# Machine-learning estimates (not calculations)

Task: estimate the ML-r2SCAN+rVV10 with HSE06 band edges result for P-62m NaO(0001) on I4/mmm Ca4Sb2O(001).
Answer: valence band offset ΔE_v (positive if lower in the substrate) -2.46 eV